Estimated by a model fitted to DFT

ScAlO₃ (001)/RuP₂ (010) interface
functional: surrogate r2SCAN+rVV10
interfacial work of separation: 1.5 J m⁻²

Fd-3m MgCu2(100) on Fd-3m LuRh2(100)
functional: surrogate r2SCAN+rVV10
interfacial work of separation: 3.3 J m⁻²

Y₂O₃ (110)/CuBS₂ (101) interface
functional: surrogate r2SCAN+rVV10
interfacial work of separation: 1.2 J m⁻²

Er₂O₂Se (0001)/ZnWO₄ (110) interface
functional: surrogate r2SCAN+rVV10
interfacial work of separation: 1.5 J m⁻²

Gd₂BiO₂ (001)/Ta₃Al₂C (110) interface
functional: surrogate r2SCAN+rVV10
interfacial work of separation: 2.4 J m⁻²

LiI (100)/OsAl₂ (001) interface
functional: surrogate r2SCAN+rVV10
interfacial work of separation: 0.4 J m⁻²

YGe (001)/Ir (110) interface
functional: surrogate r2SCAN+rVV10
interfacial work of separation: 4 J m⁻²

Pa-3 CuS2(100) on C2/c Ba2ZnO3(001)
functional: surrogate r2SCAN+rVV10
remark: this method failed a lab check: work of separation
interfacial work of separation: 0.6 J m⁻²

MoSi₂ (001)/Bi (0001) interface
functional: surrogate r2SCAN+rVV10
interfacial work of separation: 0.8 J m⁻²

Sr₃As₄ (110)/RbAu (110) interface
functional: surrogate r2SCAN+rVV10
interfacial work of separation: 0.7 J m⁻²

Ni₃C (11-23)/TaS₂ (0001) interface
functional: surrogate r2SCAN+rVV10
interfacial work of separation: 1.8 J m⁻²

Pnma PtSi(100) on P63/mmc Ti2InN(10-10)
functional: surrogate r2SCAN+rVV10
interfacial work of separation: 2.1 J m⁻²

Au (001) in contact with ZrSi (111)
functional: surrogate r2SCAN+rVV10
remark: this method has passed no lab check, and failed one on pairs that react
interfacial work of separation: 2.8 J m⁻²

Mo₂B (001)/PtP₂ (100) interface
functional: surrogate r2SCAN+rVV10
remark: this method failed a lab check: work of separation
interfacial work of separation: 4.3 J m⁻²

TlBiTe₂ (0001)/PtO₂ (010) interface
functional: surrogate r2SCAN+rVV10
interfacial work of separation: 1.2 J m⁻²

cubic GeTe (100)/NiF₂ (100) interface
functional: surrogate r2SCAN+rVV10
interfacial work of separation: 0.4 J m⁻²

Pnma Ni2Si(100) on P4/mmm PdHg(101)
functional: surrogate r2SCAN+rVV10
interfacial work of separation: 2.5 J m⁻²

Pd(111) on ZrO2-ended BaZrO3(001) (cubic perovskite structure)
functional: surrogate r2SCAN+rVV10
remark: this method failed a lab check: a work of adhesion's change between two substrates
interfacial work of separation: 1.4 J m⁻²

NbRh₃ (110)/YScO₃ (100) interface
functional: surrogate r2SCAN+rVV10
remark: this method failed a lab check: work of separation
interfacial work of separation: 2.4 J m⁻²

Pm-3m TbHg(100) on P63/mmc Ru(0001)
functional: surrogate r2SCAN+rVV10
interfacial work of separation: 3.8 J m⁻²

Pd (001) in contact with Li₃PO₄ (110)
functional: surrogate r2SCAN+rVV10
remark: this method failed a lab check: a work of adhesion's change between two substrates
interfacial work of separation: 0.6 J m⁻²

TaB (010)/Zr (0001) interface
functional: surrogate r2SCAN+rVV10
interfacial work of separation: 5.1 J m⁻²

LaBO₃ (101)/Sr₃BiN (100) interface
functional: surrogate r2SCAN+rVV10
interfacial work of separation: 1.2 J m⁻²

NbIr (101)/Ru₇B₃ (0001) interface
functional: surrogate r2SCAN+rVV10
interfacial work of separation: 5.1 J m⁻²